Estimated by a model fitted to DFT

| formula | space group | system | theory | remark | result |
|---|---|---|---|---|---|
| InGaZnO4 | P2/m | complex of B on the Ga site and Li at an In site, an ordered alloy | estimated HSE06 | - | fixed-charge binding energy for B_Ga(+1) + Li_In(+1) → B_Ga–Li_In(+2) 0.39 eV |
| β-Ga2O3 | - | single Si atom replacing Ga adjacent to Ag on the Ga sublattice | ML-HSE06 | shallow levels aren't counted | +1/0 level, VBM-referenced 1.18 eV |
| SiC | P63mc | +2 state of Si-site Bi with an adjacent Si vacancy, 4H | ML-predicted r2SCAN | - | energy barrier for diffusion (excluding formation) 6.48 eV |
| Y2O3 | Ia-3 | interstitial Nb atom carrying total charge +5, bixbyite | ML-HSE06 | - | long-range migration barrier 1.99 eV |
| zircon, ZrSiO4 | - | complex of a Ta atom occupying a Si site and substitutional Zn on the Si sublattice | ML-estimated HSE06 | - | complex binding energy for total charge 0 0.57 eV |
| zinc-blende ZnTe | - | S_Te + V_Te complex carrying total charge 0 | surrogate r2SCAN | - | migration barrier 1.95 eV |
| TiO2 | - | F(i) in charge state -1, anatase | ML-predicted r2SCAN | - | diffusion barrier 0.61 eV |
| α-quartz SiO2 | - | C on O's site next to a vacancy of Si | ML-estimated HSE06 | shallow levels aren't counted | +1/0 ionization level above the VBM 3.84 eV |
| YF3 | - | Cr(i)^+1, orthorhombic | ML-r2SCAN | - | migration barrier 1.29 eV |
| diamond cubic Si | Fd-3m | S_Si-F_i complex | ML-estimated HSE06 | - | fixed-charge binding energy for S_Si(0) + F_i(+1) → S_Si–F_i(+1) 1.86 eV |
| wurtzite AlN | - | Nb_Al-Mn_i complex | estimated HSE06 | - | neutral-state association energy 1.09 eV |
| SiGe, ordered as zinc blende (the real alloy is random) | - | one N atom in an interstitial position directly beside interstitial C | estimated HSE06 | shallow levels aren't counted | ε(+1/0) − E_V 0.15 eV |
| zinc-blende GaAs | - | nearest-neighbor pair of a V_As vacancy and a Ta_Ga substitution | ML-predicted HSE06 | shallow levels aren't counted | thermodynamic 0/-1 level above the valence band 1.01 eV |
| alpha-Al2O3 | R-3c | nearest-neighbor pair of interstitial Be and Y at an Al site | surrogate HSE06 | shallow levels aren't counted | ε(+2/0) above the valence band maximum 5.77 eV |
| cubic BN | - | Si_B-Co_i complex | ML-predicted HSE06 | shallow levels aren't counted | transition level above valence band (+1/0) 3.92 eV |
| bixbyite In2O3 | - | complex of Mo replacing an In atom and Ti in place of one In atom | ML-HSE06 | shallow levels aren't counted | transition level above valence band (+3/+2) 2.07 eV |